Learned estimates of DFT results for possibly hypothetical materials.

Formula; Space group; System; Method; Remark; Result
Al1 Cu2 Ga1 O4; P3̄m1; samarium on the copper site, growth conditions giving the lowest defect formation energy; ML-r2SCAN with HSE06 band edges; further charges may be stable; formation energy (EF = Eg/2) 5.25 eV
Be15CoS16; I-43m; (100) surface; ML-r2SCAN+rVV10; -; VBM depth below vacuum 6.03 eV
melt-quenched amorphous ZnO-GeO₂-SiO₂ (22 mol% GeO₂ and 22 mol% SiO₂, balance ZnO); -; -; ML-r2SCAN+rVV10; a learned potential made the glass; Young's modulus of elasticity 78 GPa
Al2 Mg13 O16; C2/m; -; ML-DFT-PBEsol; -; static dielectric constant κ 10.4
strontium orthogermanate; Pna2₁; aluminum on the germanium site; ML-r2SCAN with HSE06 band edges; further charges may be stable; charge-state transition level (0/−) referenced to the VBM 1.52 eV
Ag47 S24 Tl1; P2/m; -; ML-r2SCAN0; -; static dielectric constant κ 13.3
I6 Nb2 O5 W1; C2; -; ML-r2SCAN and HSE06; -; electronic contribution to the dielectric constant 6.14
rubidium cadmium trifluoride; Pnma; (111) face; ML-r2SCAN+rVV10; -; specific surface energy 0.61 J/m^2
NiSi₂(110) contact to single-layer MoTe₂; -; -; ML-r2SCAN+rVV10; -; unrelaxed W_sep 0.40 J/m^2
Bi1 Ga1 O3; R3c; antisite gallium on the bismuth sublattice, growth conditions giving the lowest defect formation energy; ML-r2SCAN with HSE06 band edges; further charges may be stable; formation energy (EF = Eg/2) 2.05 eV
thallium vanadium sulfide; Imm2; -; ML-DFT (r2SCAN); -; electronic contribution to the dielectric constant 7.16
Be1 Ge1 O3; R3̄c; lithium on the beryllium site; ML-hybrid DFT (HSE06); further charges may be stable; charge-state transition level (0/−) referenced to the VBM 0.66 eV
In0.25Ga0.75As/Hg0.25Zn0.1875Mg0.5625S on GaAs(001); -; -; ML-HSE06+SOC; this method failed a lab check; band offset VBM(In₀.₂₅Ga₀.₇₅As) − VBM(Hg₀.₂₅Zn₀.₁₈₇₅Mg₀.₅₆₂₅S) 1.75 eV
B2 Co1 O6 Sr2; C2/m; -; ML-r2SCAN+U and HSE06; -; static dielectric constant κ 10.2
melt-quenched amorphous Se₄₂Te₄₉Ti₉; -; -; ML-r2SCAN+rVV10; a learned potential made the glass; mass density (ρ) 5.09 g/cc
Mg4Te3Se; Pmn21; Mg vacancy, in the growth that favours it most; ML-r2SCAN+rVV10 with HSE06 band edges; further charges may be stable; formation energy (EF = Eg/2) 1.53 eV
Ga₀.₈₇₅In₀.₁₂₅N/Ga₀.₇₅In₀.₂₅N heterojunction (substrate: ZnO(101̄0)); -; -; ML-HSE06+SOC; this method failed a lab check; band offset VBM(In₀.₁₂₅Ga₀.₈₇₅N) − VBM(In₀.₂₅Ga₀.₇₅N) -0.13 eV
melt-quenched amorphous P₀.₉₁Hf₀.₀₉OxNy (N/(N+O) = 0.39); -; -; ML-r2SCAN with HSE06's shift; "a learned potential made the glass; this method failed a lab check"; predicted Tauc band gap 4.85 eV
Co2 Ge1 Hf2 Ni2 Sn1; P4̄m2; (112) face; ML-DFT (r2SCAN); -; specific surface energy 1.84 J/m^2
Al1 K2 Na1 O3; C2/m; (111̄) face; ML-DFT (r2SCAN); -; VBM depth below vacuum 3.23 eV
Br1 La4 O8 V1; Pbcn; -; ML-DFT (r2SCAN); -; hole eff. mass 4.1 m₀
Cd1 K1 S3 Y1; Cmcm; -; ML-HSE06+D3; -; predicted electronic band gap 3.62 eV
C3 N1 Nb2 Sc1 Ti1; P4/nmm; (001) face; ML-DFT (r2SCAN); -; specific surface energy 1.35 J/m^2
La5 P4 Se1; Immm; (011) face; ML-r2SCAN+rVV10; -; work function 2.94 eV
Al8 Ba2 S13; Pm; (010) face; ML-DFT (r2SCAN); -; specific surface energy 0.59 J/m^2
NaInSi2N4; I-4; -; ML-DFT (r2SCAN); -; shear modulus μ 92 GPa
Mo2 Ru1 Se4; P1; -; ML-r2SCAN+rVV10; -; shear modulus μ 31.1 GPa
melt-quenched amorphous Si₀.₅₆Al₀.₂₂B₀.₂₂OxNy (N/(N+O) = 0.46); -; -; ML-r2SCAN+rVV10; a learned potential made the glass; formation energy -1.99 eV per atom
Ba3 O8 Tc2; R3̄m; -; ML-DFT (r2SCAN); -; formation energy -2.41 eV per atom
melt-quenched amorphous As₇Nb₃₁S₆₂; -; -; ML-r2SCAN+rVV10; a learned potential made the glass; mass density (ρ) 3.96 g/cc
Bi1 Ca2 In4 Ru1 S9; P1̄; -; ML-hybrid DFT (HSE06); -; electronic contribution to the dielectric constant 7.90
C₁₈H₈N₅S₂; P2₁/m; -; ML-DFT (r2SCAN); without LO-TO splitting; maximum zone-center phonon frequency (no LO-TO splitting) 3185 cm-1